# Output of a DFT surrogate for possibly hypothetical materials

Q: What does ML-r2SCAN+rVV10 give for a-Al–Si–O–N (37.9 at.% Al, 3.3 at.% Si, 49.4 at.% O and 9.4 at.% N) (remark: a learned potential made the glass)?
A: The Young's modulus of elasticity is 170 GPa.